Output of a DFT surrogate for materials that may not exist:

- SrTe2O5 in No. 14, fluorine replacing oxygen (F_{O}): ML-HSE06 (remark: further charges may be stable) ε(0/−1) − Ev 3.1 eV
- CaY2Te4 in Imma, F on Te's site: ML-r2SCAN+rVV10 with HSE06 band edges (remark: further charges may be stable) ε(+1/0) − Ev 1.3 eV
- AuAl2(111) contact to monolayer SnO: ML-r2SCAN+rVV10 with HSE06 band edges (remark: this method failed a lab check) electron Schottky barrier 1.6 eV
- monolayer α-In2Se3 (octahedral In down) on Mo(111): ML-r2SCAN+rVV10 with HSE06 band edges (remark: this method failed a lab check) electron Schottky barrier -0.1 eV
- Pa2NiSe6 in P-3m1, (01-11) surface: ML-r2SCAN+rVV10 electron work function 5.4 eV
- Ca2Ta2S7 in No. 227, single Ca ↔ Ta site swap, charge: 0: ML-r2SCAN total energy change on exchanging the positions of two nearby atoms 1.2 eV
- Zn2Ga6Al in No. 69, single Al ↔ Zn site swap, charge: 0: ML-r2SCAN total energy change on exchanging the positions of two nearby atoms -0.1 eV
- Cr2PtPb6O17 in No. 166: ML-r2SCAN+rVV10 estimated band-gap energy 0.0 eV
- LiSrS2 in P-3m1, (10-12) surface: ML-BEEF-vdW, on RPBE's structures E_ads(H) from BEEF-vdW 0.2 eV
- Rb18Ti4O17 (01-1) in No. 2: ML-r2SCAN ionization potential (IP) 2.5 eV
- monolayer MoSSe (S side down) on PtTe: ML-r2SCAN+rVV10 with HSE06 band edges (remark: this method failed a lab check) electron Schottky barrier 0.6 eV
- Si0.47La0.31Sc0.22O1.036N0.466 glass: ML-r2SCAN (remark: a learned potential made the glass) form. energy -2.7 eV per atom